Machine-learning estimates, not calculations

At the estimated r2SCAN+rVV10 level, the cubic NbC (100)/tetragonal ThSiO4 (110) interface (remark: this method failed a lab check: work of separation) shows an ideal work of separation of 1.05 J/m².

At the estimated r2SCAN+rVV10 level, the interface between Au (001) and corundum-structured Al2O3 (0001) (remark: this method failed a lab check: a work of adhesion's change between two substrates) shows an ideal work of separation of 0.98 J/m².